1. In0.9375Al0.0625As0.875Sb0.125/In0.375Al0.625As0.75Sb0.25 heterojunction, strained to In0.25Al0.75As (110): ML-HSE06 + SOC estimated first layer's gap 0.276 eV